ML-r²SCAN+rVV10 gives the 1L-WSi$_{2}$N$_{4}$/As(0001) interface an unrelaxed work of separation W$_{sep}$ of 0.27 J/m2.
ML-r²SCAN+rVV10 gives the 1L-GaS/Fe(110) interface an unrelaxed work of separation W$_{sep}$ of 1.14 J/m2.
ML-r²SCAN+rVV10 predicts that the 1L-SnO/Os(10-10) interface has an unrelaxed work of separation W$_{sep}$ of 2.38 J/m2.
ML-r²SCAN+rVV10 gives monolayer ZrSe3 on W(111) an unrelaxed work of separation W$_{sep}$ of 3.95 J/m2.
ML-r²SCAN+rVV10 predicts that the 1L-ZrS$_{3}$/Pt$_{3}$Sn(111) interface has an unrelaxed work of separation W$_{sep}$ of 0.86 J/m2.
ML-r²SCAN+rVV10 gives the 1L-GaS/Tl(10-10) interface an unrelaxed work of separation W$_{sep}$ of 0.29 J/m2.
ML-r²SCAN+rVV10 gives monolayer MoSe2 on Pt(100) an unrelaxed work of separation W$_{sep}$ of 1.43 J/m2.
ML-r²SCAN+rVV10 gives the 1L-BiOCl/PdBi$_{2}$ interface an unrelaxed work of separation W$_{sep}$ of 0.27 J/m2.
ML-r²SCAN+rVV10 gives the 1L-PbI$_{2}$/ZrSiSe interface an unrelaxed work of separation W$_{sep}$ of 0.21 J/m2.
ML-r²SCAN+rVV10 gives the 1L-GeSe/Sb(0001) interface an unrelaxed work of separation W$_{sep}$ of 0.36 J/m2.
ML-r²SCAN+rVV10 gives the 1L-antimonene/Re(0001) interface an unrelaxed work of separation W$_{sep}$ of 1.57 J/m2.
ML-r²SCAN+rVV10 predicts that monolayer PtTe2 on PtTe has an unrelaxed work of separation W$_{sep}$ of 0.45 J/m2.
ML-r²SCAN+rVV10 gives monolayer arsenene on TaN(110) an unrelaxed work of separation W$_{sep}$ of 3.05 J/m2.
ML-r²SCAN+rVV10 predicts that the 1L-ZrS$_{2}$/TiC(100) interface has an unrelaxed work of separation W$_{sep}$ of 0.63 J/m2.
ML-r²SCAN+rVV10 predicts that the 1L-arsenene/Hf(0001) interface has an unrelaxed work of separation W$_{sep}$ of 3.54 J/m2.
ML-r²SCAN+rVV10 gives the 1L-SnO/CuZn(110) interface an unrelaxed work of separation W$_{sep}$ of 0.91 J/m2.
ML-r²SCAN+rVV10 predicts that monolayer Bi2Se3 on Al(110) has an unrelaxed work of separation W$_{sep}$ of 1.12 J/m2.
ML-r²SCAN+rVV10 gives the 1L-SnSe$_{2}$/Ta$_{2}$Se interface an unrelaxed work of separation W$_{sep}$ of 0.45 J/m2.
ML-r²SCAN+rVV10 gives monolayer HfSe2 on Bi(01-12) an unrelaxed work of separation W$_{sep}$ of 0.34 J/m2.
ML-r²SCAN+rVV10 gives the 1L-ZrNCl/Ag(111) interface an unrelaxed work of separation W$_{sep}$ of 0.42 J/m2.
ML-r²SCAN+rVV10 gives the 1L-PdSe$_{2}$/TaC(100) interface an unrelaxed work of separation W$_{sep}$ of 1.49 J/m2.
ML-r²SCAN+rVV10 gives monolayer antimonene on Ir(110) an unrelaxed work of separation W$_{sep}$ of 3.72 J/m2.
ML-r²SCAN+rVV10 predicts that the 1L-SnO/Re(0001) interface has an unrelaxed work of separation W$_{sep}$ of 1.65 J/m2.
ML-r²SCAN+rVV10 gives monolayer SnS on Pd(100) an unrelaxed work of separation W$_{sep}$ of 2.48 J/m2.
ML-r²SCAN+rVV10 gives monolayer GeS on Rh(111) an unrelaxed work of separation W$_{sep}$ of 2.50 J/m2.
ML-r²SCAN+rVV10 predicts that monolayer MoSSe (Se side down) on RhTe2 has an unrelaxed work of separation W$_{sep}$ of 0.32 J/m2.
ML-r²SCAN+rVV10 gives the 1L-SnSe$_{2}$/PtTe interface an unrelaxed work of separation W$_{sep}$ of 0.31 J/m2.
ML-r²SCAN+rVV10 predicts that the 1L-HfS$_{2}$/Cu(111) interface has an unrelaxed work of separation W$_{sep}$ of 0.96 J/m2.
ML-r²SCAN+rVV10 predicts that the 1L-MoTe$_{2}$/Tl(0001) interface has an unrelaxed work of separation W$_{sep}$ of 0.48 J/m2.
ML-r²SCAN+rVV10 gives the 1L-Sb$_{2}$Te$_{3}$/Ru(0001) interface an unrelaxed work of separation W$_{sep}$ of 1.99 J/m2.
ML-r²SCAN+rVV10 predicts that the 1L-MoSi$_{2}$N$_{4}$/Al(111) interface has an unrelaxed work of separation W$_{sep}$ of 0.32 J/m2.